Surrogate-model predictions

Task: estimate the ML-r2SCAN+rVV10 result for Pnnm CrB4(100) on P63/mmc Er(10-10).
Answer: work of separation 4.8 J m⁻²

Task: estimate the ML-r2SCAN+rVV10 result for trigonal tantalum hemicarbide (01-11)/cubic ZrRh3(110).
Answer: work of separation 4.9 J m⁻²